# Approximate values from a learned model for materials that may not exist

When BeSb2La4F20 (space group I-4) is calculated with ML-r²SCAN+rVV10 (remark: without LO-TO splitting), the ω_max(Γ) is 651 cm⁻¹.